These calculated values have been blurred a little, so none is exact

We ran approximate HSE06 on strontium on the lanthanum site paired with a vacant lanthanum site in hexagonal La2O3 in P-3m1 (remark: the host may rearrange around Sr_La–v_La(0); the host may rearrange around v_La(0)) and found that its binding energy with pair and constituents neutral is 1.39 eV.